These notes report only estimates from a machine-learned model of what the named methods would give, not calculations or measurements. Some random noise has been added.

Applied to the Ga vacancy adjacent to the Ti_Ga substitutional defect in β-Ga2O3, estimated HSE06 gives the pair binding strength (energy by which the neutral pair lies below its separate neutral constituents) as 3.4 eV.
Method: estimated HSE06; property: binding energy (neutral pair relative to its separate neutral parts, positive if bound); structure: a single Mo interstitial taken up by a vacancy left by a missing Sc atom in Sc2O3; value: 9.85 eV.
For the nearest-neighbour pair of an extra Co atom on the monolayer and Hf substituting for Mo in monolayer MoSe2, estimated HSE06 gives the pair dissociation energy (energy needed to split the neutral pair into isolated neutral defects) as 1.7 eV.
Within the estimated HSE06 approximation, the defect binding energy (pair and separate parts all uncharged, positive means bound) for a defect pair in GaSb with N on the Sb sublattice next to the Cr_i defect takes the value 2.4 eV.
For Te substituting for O and the V_Al defect side by side in α-Al2O3, the neutral-pair binding energy (positive when the pair is more stable than its separate neutral parts) expected from estimated HSE06 is 7.4 eV.
The pair dissociation energy (energy needed to split the neutral pair into isolated neutral defects) obtained with estimated HSE06 for one Pd atom in an interstitial position as a nearest neighbour of O substituting for N in wurtzite AlN is 1.7 eV.
